Approximate values from a learned model for real and hypothetical materials (not simulated directly).

crystal  space group  case  theory  remark  result
triclinic C₁₀H₉ClO₂  P1̄  -  ML-HSE06  -  estimated band-gap energy 3.86 eV
crystalline HfN/HfO₂  -  -  ML-r²SCAN  a learned potential made the glass; this method failed a lab check  metal gate effective work function 3.55 eV
monoclinic Y₅GaHgGe₂Te₆  C2  -  ML-r2SCAN+rVV10  -  estimated band-gap energy 0.19 eV
Na2Fe2Os2O9  P-3c1  (10-11) surface  ML-r²SCAN  -  γ_surf 1.02 J/m^2
GaN/Zn₀.₈₇₅Mg₀.₁₂₅O interface on ZnO(0001)  -  -  ML-HSE06 + spin-orbit coupling  this method failed a lab check  conduction band offset ΔEc (positive if lower in GaN) -0.15 eV
Ti2Pd3 on GaN(000-1)  -  -  ML-r²SCAN  -  interfacial energy per unit area (γ_int) 0.69 J/m^2
rhombohedral MgCa₃SnSi (magnesium calcium tin silicide)  R3̄m  -  ML-HSE06  -  estimated band-gap energy 0.50 eV
triclinic Rb₆Zr₆Sb₂Pb₃O₂₆  P1̄  neutral V_O center, O-rich  ML-HSE06  -  E_form 1.85 eV
ZnO (0001) with a Tl overlayer  -  -  ML-r2SCAN with HSE06 band edges  this method failed a lab check  Schottky barrier to the conduction band -0.53 eV
orthorhombic Sb₂S₃  Pnma  P_S center, in the growth environment that most promotes this defect  ML-r2SCAN+rVV10 with HSE06 band edges  further charges may be stable  formation energy ΔEf with the Fermi level at the center of the bandgap 0.76 eV
amorphous Co₀.₆₇B₀.₂Si₀.₁₃  -  -  ML-r²SCAN  a learned potential made the glass; the modulus is about 15% above a fully relaxed glass's  Young modulus 192 GPa
tetragonal YPO₄  I4₁/amd  -  ML-HSE06  -  estimated band-gap energy 7.95 eV